Within ML-r²SCAN, rhombohedral UCr6S8 (R-3, #148) is found to have an orientation-averaged linear expansion coefficient α(300 K) of 12.6 ppm/K.

orthorhombic Cu17Al2Hf (Cmm2, #35) was studied in ML-r²SCAN, where its orientation-averaged linear expansion coefficient α(300 K) equals 14.3 ppm/K.

orthorhombic Nb2SrO6 (Pbcn, #60) was studied in ML-r²SCAN, where its orientation-averaged linear expansion coefficient α(300 K) equals 8.1 ppm/K.

rhombohedral NiMg6O7 (R-3, #148) was studied in ML-r2SCAN, quasi-harmonic to first order, where its direction-averaged linear expansion coefficient α_L(300 K) computed with the r2SCAN functional equals 10.3 ppm/K.